Predictions of a model fitted to DFT for materials that may not exist.

Calculations on a film of Ru(0001) on Ga2O3(0001) (corundum type) with ML-r2SCAN+rVV10 with HSE06 band edges yield an electron barrier of 1.79 eV.